Surrogate-model predictions

ML-HSE06 gives the V_Hf-Cu_i complex in baddeleyite-type HfO2 a reaction energy gain for v_Hf(-4) + Cu_i(+2) → v_Hf–Cu_i(-2) of 4.4 eV. ML-predicted HSE06 predicts that Na at an interstitial site directly beside Mg substituting for Si in α-quartz SiO2 has an equilibrium binding energy at the valence band's top of 0.1 eV. ML-HSE06 predicts that tellurium substituting for carbon beside a phosphorus atom occupying a carbon site in 4H-SiC (P63mc) has an association energy for P_C(+1) + Te_C(+2) → P_C–Te_C(+3) of -0.91 eV. ML-predicted HSE06 gives the 1NN complex of an extra Mn atom between lattice sites with substitutional S on the N site in wurtzite GaN (P63mc) a binding energy, neutral complex from neutral partners of -0.11 eV.